Surrogate-model predictions

Os(0001) [P6₃/mmc] deposited on Hf₂Si(001) [I4/mcm] by estimated r²SCAN+rVV10 → work of separation 5.21 J/m²
Pd₁₃Te₃(111) [Fd3̄m] deposited on CuPN₂(100) [I4̄2d] by estimated r²SCAN+rVV10 (remark: this method failed a lab check: work of separation) → work of separation 2.82 J/m²
Ti₂GaC(0001) [P6₃/mmc] deposited on Lu(0001) [P6₃/mmc] by estimated r²SCAN+rVV10 → work of separation 3.36 J/m²
Cs₂TeCl₆(111) [Fm3̄m] deposited on PbTi₃O₇(001) [P2₁/m] by estimated r²SCAN+rVV10 → work of separation 0.53 J/m²
LaCu₂(0001) [P6/mmm] deposited on NaAlF₄(010) [Cmcm] by estimated r²SCAN+rVV10 (remark: this method failed a lab check: work of separation) → work of separation 0.38 J/m²
Cu(111) [Fm3̄m] deposited on Nb₃Ge(100) [Pm3̄n] by estimated r²SCAN+rVV10 → work of separation 3.3 J/m²
Ni₃Sn₄(100) [C2/m] deposited on TaAs(103) [I4₁md] by estimated r²SCAN+rVV10 → work of separation 2.22 J/m²
Pm-3m LaPd3(111) on P-3m1 Sc2C(10-10) by estimated r²SCAN+rVV10 → work of separation 2.37 J/m²
Fm-3m SrO(100) on R-3m GeSb2Te4(0001) by estimated r²SCAN+rVV10 → work of separation 0.37 J/m²
P63/mmc Tm(10-10) on P63/mmc Ru(10-11) by estimated r²SCAN+rVV10 → work of separation 4.38 J/m²
CdF₂(111) [Fm3̄m] deposited on NaTmS₂(0001) [R3̄m] by estimated r²SCAN+rVV10 → work of separation 0.76 J/m²
Rh(110) [Fm3̄m] deposited on Cu₃Al(021) [Pmmn] by estimated r²SCAN+rVV10 → work of separation 4.03 J/m²
TiTc(100) [Pm3̄m] deposited on CuInS₂(110) [I4̄2d] by estimated r²SCAN+rVV10 (remark: this method failed a lab check: work of separation) → work of separation 2.68 J/m²
V₃Sn(100) [Pm3̄n] deposited on Ti₂AlC(0001) [P6₃/mmc] by estimated r²SCAN+rVV10 → work of separation 3.93 J/m²
MgSb₂O₆(001) [P4₂/mnm] deposited on SiO₂(011̄1) [P3₂21] by estimated r²SCAN+rVV10 → work of separation 1.91 J/m²
Hf₂Te(001) [C2/m] deposited on YSi₂(101) [I4₁/amd] by estimated r²SCAN+rVV10 → work of separation 1.29 J/m²
Pnma PtSi(100) on Fm-3m NbC(100) by estimated r²SCAN+rVV10 → work of separation 2.38 J/m²
NbN(100) [Fm3̄m] deposited on TmIn₃(110) [Pm3̄m] by estimated r²SCAN+rVV10 → work of separation 1.63 J/m²
MgSe(100) [Fm3̄m] deposited on CuScO₂(112̄0) [P6₃/mmc] by estimated r²SCAN+rVV10 → work of separation 0.94 J/m²
Pt₃Ge₂(001) [Pnma] deposited on SbI₃(0001) [R3̄] by estimated r²SCAN+rVV10 (remark: this method failed a lab check: work of separation) → work of separation 0.36 J/m²
ZnSiAs₂(110) [I4̄2d] deposited on Cu₂HgGeS₄(110) [I4̄2m] by estimated r²SCAN+rVV10 → work of separation 0.94 J/m²
R-3m NaInS2(10-14) on Pbam PbZrO3(100) by estimated r²SCAN+rVV10 → work of separation 0.7 J/m²
Cu(100) [Fm3̄m] deposited on Sb₂Te₃(0001) [R3̄m] by estimated r²SCAN+rVV10 (remark: this method failed a lab check: work of separation) → work of separation 1.19 J/m²
PtGe₂(010) [Pnnm] deposited on PdAs₂(100) [Pa3̄] by estimated r²SCAN+rVV10 → work of separation 1.86 J/m²